Output of a DFT surrogate for materials that may not exist

Calculations on Ra(NH3)2(BH4)2 (space group Pnc2) with ML-r2SCAN+rVV10 shifted to the HSE06 gap yield a coefficient of direct absorption for 589 nm light of 0 per μm.